# ML estimates for real and hypothetical materials

Pnnm CrB4(001) on I-42d CuGaS2(110); ML-r2SCAN+rVV10 (remark: this method failed a lab check); ideal work of separation 1.6 J/m^2
trigonal TiSe₂(0001) grown on orthorhombic Bi₂SiO₅(110); ML-r2SCAN+rVV10 (remark: this method failed a lab check); ideal work of separation 0.3 J/m^2
tetragonal TiAl(001) grown on orthorhombic Si₂CN₄(100); ML-r2SCAN+rVV10 (remark: this method failed a lab check); ideal work of separation 2.9 J/m^2
Pnma NiGe(101) on Pnma SrHfO3(001), fit 2; ML-r2SCAN+rVV10 (remark: this method failed a lab check); ideal work of separation 1.4 J/m^2
P-421m BaTe3(100) on Fm-3m Cu(100), fit 3; ML-r2SCAN+rVV10 (remark: this method failed a lab check); ideal work of separation 1.5 J/m^2
tetragonal ZrSiS(001) grown on cubic Gd₃Ga₅O₁₂(110); ML-r2SCAN+rVV10 (remark: this method failed a lab check); ideal work of separation 1.0 J/m^2
I4/mmm Ba3In2O6(001) on Pmmn RuB2(110); ML-r2SCAN+rVV10 (remark: this method failed a lab check); ideal work of separation 1.5 J/m^2
cubic GaP(110) grown on hexagonal CdSe(101̄0); ML-r2SCAN+rVV10 (remark: this method failed a lab check); ideal work of separation 0.5 J/m^2
monoclinic Cu₆Sn₅(110) grown on tetragonal MoSi₂(001); ML-r2SCAN+rVV10 (remark: this method failed a lab check); ideal work of separation 2.2 J/m^2
P-3m1 TiS2(0001) on R-3m LiPb(01-12); ML-r2SCAN+rVV10 (remark: this method failed a lab check); ideal work of separation 1.0 J/m^2
rhombohedral HgIn(101̄4) grown on tetragonal TiGa₃(001); ML-r2SCAN+rVV10 (remark: this method failed a lab check); ideal work of separation 1.9 J/m^2
anticotunnite Cs₂S(100) grown on tetragonal CuAlS₂(101), fit 2; ML-r2SCAN+rVV10 (remark: this method failed a lab check); ideal work of separation 0.5 J/m^2
rhombohedral BaSiF₆(112̄0) grown on cubic ZrIr₃(111); ML-r2SCAN+rVV10 (remark: this method failed a lab check); ideal work of separation 0.8 J/m^2
Cmc21 WP2(111) on I41/amd LuPO4(100); ML-r2SCAN+rVV10 (remark: this method failed a lab check); ideal work of separation 0.8 J/m^2
C2/m As2Te3(201) on Fm-3m PbS(110); ML-r2SCAN+rVV10 (remark: this method failed a lab check); ideal work of separation 0.3 J/m^2
orthorhombic SrCaGe(100) grown on rhombohedral YOF(0001); ML-r2SCAN+rVV10 (remark: this method failed a lab check); ideal work of separation 0.4 J/m^2
P63/mmc WSe2(0001) on F-43m InP(100), fit 2; ML-r2SCAN+rVV10 (remark: this method failed a lab check); ideal work of separation 0.4 J/m^2
orthorhombic perovskite BaTiO₃(010) grown on SnSe(100) (Pnma); ML-r2SCAN+rVV10 (remark: this method failed a lab check); ideal work of separation 0.5 J/m^2
orthorhombic CaTiO₃(010) grown on trigonal HfS₂(0001); ML-r2SCAN+rVV10 (remark: this method failed a lab check); ideal work of separation 0.5 J/m^2
orthorhombic Pd₃S(001) grown on hexagonal BN(0001); ML-r2SCAN+rVV10 (remark: this method failed a lab check); ideal work of separation 0.6 J/m^2
tetragonal Zr₂Ni(101) grown on rhombohedral Bi₂Te₃(0001); ML-r2SCAN+rVV10 (remark: this method failed a lab check); ideal work of separation 2.2 J/m^2
cubic Laves phase YNi₂(111) grown on orthorhombic PtSi(011), fit 4; ML-r2SCAN+rVV10 (remark: this method failed a lab check); ideal work of separation 3.5 J/m^2
cubic SrZrO₃(100) grown on rhombohedral Sr₂NI(0001), fit 2; ML-r2SCAN+rVV10 (remark: this method failed a lab check); ideal work of separation 0.3 J/m^2
pyrochlore La₂Sn₂O₇(100) grown on anti-K2NiF4-type Ca₄Bi₂O(001); ML-r2SCAN+rVV10 (remark: this method failed a lab check); ideal work of separation 1.7 J/m^2
Fm-3m CaF2(111) on P21/c MoO2(010); ML-r2SCAN+rVV10 (remark: this method failed a lab check); ideal work of separation 0.9 J/m^2
body-centered cubic Li(110) grown on hexagonal GaN(101̄0); ML-r2SCAN+rVV10 (remark: this method failed a lab check); ideal work of separation 2.1 J/m^2
rhombohedral LaCuO₂(011̄2) grown on cubic BaSe(100); ML-r2SCAN+rVV10 (remark: this method failed a lab check); ideal work of separation 0.6 J/m^2
trigonal Sb₂Te(0001) grown on B3 BeTe(110); ML-r2SCAN+rVV10 (remark: this method failed a lab check); ideal work of separation 0.2 J/m^2
Fm-3m Cu(111) on Fm-3m BaO(100); ML-r2SCAN+rVV10 (remark: this method failed a lab check); ideal work of separation 0.8 J/m^2
P63/mmc Zr(0001) on Pm-3m ScF3(100); ML-r2SCAN+rVV10 (remark: this method failed a lab check); ideal work of separation 1.2 J/m^2
cubic BN(100) grown on tetragonal BaMoO₄(001); ML-r2SCAN+rVV10 (remark: this method failed a lab check); ideal work of separation 2.2 J/m^2
rhombohedral Ca₂PI(0001) grown on rhombohedral NiS(112̄0); ML-r2SCAN+rVV10 (remark: this method failed a lab check); ideal work of separation 0.3 J/m^2